# Output of a DFT surrogate for real and hypothetical materials (not first-principles results)

[ML-r2SCAN] trigonal Ta3V9C10 [P3_1], neutral C vacancy, under carbon-rich conditions: defect formation enthalpy ΔH_f = 0.64 eV
[ML-r2SCAN+rVV10] monoclinic CsCd2Br5 [P2_1/m]: effective mass of electrons = 0.38 m₀